Surrogate-model predictions

Compound  Functional  Remark  W_sep [J/m^2]
B1 NdS(100)/pyrite-type PdAs2(100)  ML-r2SCAN+rVV10  -  1.6
B1 HoS(100)/tetragonal BiOI(001)  ML-r2SCAN+rVV10  this method failed a lab check: work of separation  0.9
polar orthorhombic hafnia-structured HfO2(210)/Zr(0001) interface  ML-r2SCAN+rVV10  this method failed a lab check: a work of adhesion's change between two substrates  2.1
P63/mcm Y5Ge3(10-10) on Fd-3m LaRh2(110)  ML-r2SCAN+rVV10  -  3.1
hexagonal NbN(10-10)/orthorhombic BiInO3(110)  ML-r2SCAN+rVV10  this method failed a lab check: work of separation  1.1
orthorhombic HfSi2(010)/SiC(110) (F-43m)  ML-r2SCAN+rVV10  this method failed a lab check: work of separation  2.9
orthorhombic YGe(001)/hexagonal ScB2(10-11)  ML-r2SCAN+rVV10  -  2
SrVO3(110)/Pb(111) interface  ML-r2SCAN+rVV10  this method has passed no lab check, and failed one on pairs that react  0.5
P21/m ZrS3(001) on R-3c NaNO3(10-11)  ML-r2SCAN+rVV10  -  0.2
cubic LaH2(110)/cubic Li2Te(110)  ML-r2SCAN+rVV10  this method failed a lab check: work of separation  0.8
orthorhombic ZrGe2(010)/cubic ScSb(100)  ML-r2SCAN+rVV10  -  1.5
cubic ScAl3(111)/cubic Ca(110)  ML-r2SCAN+rVV10  -  1.4
BeO(10−10)/AgMg(110) interface  ML-r2SCAN+rVV10  this method failed a lab check: a work of adhesion's change between two substrates  0.9
tetragonal CuAl2(101)/rhombohedral Sr2NBr(10-11)  ML-r2SCAN+rVV10  this method failed a lab check: work of separation  0.6
cubic ZnS(111)A/cubic Cs2SnCl6(111)  ML-r2SCAN+rVV10  -  0.4
orthorhombic LaGaO3(001)/cubic SrTiO3(110)  ML-r2SCAN+rVV10  -  3
cubic TiN(100)/tetragonal AlInAs2(100) [zincblende (110)]  ML-r2SCAN+rVV10  this method failed a lab check: work of separation  0.8
P-6m2 NbN(10-10) on P213 CoSi(100)  ML-r2SCAN+rVV10  -  1.9
Chevrel-phase Mo3Te4(10-11)/cubic FeNi3(110)  ML-r2SCAN+rVV10  -  1.8
cubic TbHg(110)/cubic Cu3Au(100)  ML-r2SCAN+rVV10  -  2.8
ε-Ni3N(10-11)/hexagonal MoSe2(0001)  ML-r2SCAN+rVV10  this method failed a lab check: work of separation  1.5
Fm-3m NiSi2(110) on C2/c Cu6Sn5(001)  ML-r2SCAN+rVV10  -  1.8
orthorhombic YGe3(010)/cubic C(100)  ML-r2SCAN+rVV10  this method failed a lab check: work of separation  4.7
tetragonal Zr9S2(001)/tetragonal Ti5Si4(001)  ML-r2SCAN+rVV10  -  4
hexagonal MoP(10-10)/orthorhombic LaRh(111)  ML-r2SCAN+rVV10  -  2.8
orthorhombic ScSi(001)/tetragonal Mo5Si3(100)  ML-r2SCAN+rVV10  -  3.2
tetragonal SrGa4(103)/tetragonal Sn(100)  ML-r2SCAN+rVV10  -  1.1
rhombohedral Y2C(10-14)/P-Ti3AlC(100)  ML-r2SCAN+rVV10  -  2.2
cubic BaZrO3(110)/orthorhombic Si2CN4(100)  ML-r2SCAN+rVV10  -  1.7
β-Co(110)/fcc Cu(111)  ML-r2SCAN+rVV10  -  3.3
P4/nmm BaHCl(001) on P212121 BeO2H2(001)  ML-r2SCAN+rVV10  -  0.6
monoclinic Ni3Sn4(001)/trigonal La2O2Se(0001)  ML-r2SCAN+rVV10  this method failed a lab check: work of separation  0.8